ML-r2SCAN predicts that pyrochlore Sn2Dy2O7 has a strongest IR peak position of 391 1/cm.

ML-r2SCAN+rVV10 and r2SCAN gives AsPS4 (space group P222) an intensity of the strongest infrared line of 623 km/mol.

ML-r2SCAN predicts that Ca2BeIr4Ge3 (space group P-4m2) has a mean acoustic wave velocity of 2.52 km s⁻¹.

ML-HSE06 gives a PtMgSr3O6(10-11) slab (space group R-3c) (from the bulk band edges) an electron affinity of 0.58 eV.

ML-r2SCAN predicts that Zr7Hf8SbO32 (space group P-6) has a vibrational Helmholtz free energy at 50 K of 66.6 meV per atom.

ML-r2SCAN predicts that ZnH12C10O4F2 (space group P4/nmm) has an E_g (r2SCAN, no SOC) of 3.96 eV.

ML-r2SCAN predicts that RhWB4 (space group P-6m2) has a R at λ = 650 nm of 44.0 %.

ML-r2SCAN predicts that Fe4LaC4 (space group I4/m) has a Fermi-level spin polarization magnitude of 0.0 %.